# Surrogate-model predictions (not simulated directly)

According to ML-r²SCAN, Sc3Nb6Al3Pt4 (R-3m) has a quasi-static Q_LSPR (−ε_1/ε_2) at 633 nm of 0.1. At the ML-r²SCAN level, Y2PdCu3Ga4 (P-4m2) shows a quasi-static Q_LSPR (−ε_1/ε_2) at 633 nm of 1.0. According to ML-r²SCAN, GeRh4Si3Zr16 (I422, No. 97) has a quasi-static Q_LSPR (−ε_1/ε_2) at 633 nm of 0.2. According to ML-r²SCAN, Al2RhZr8 (C2/m, No. 12) has a quasi-static Q_LSPR (−ε_1/ε_2) at 633 nm of 0.1.